At the ML-r2SCAN level, Al1 Ga2 Rh4 Si1 in P4/mmm shows an ε2^inter(0.75 eV) of 21.8.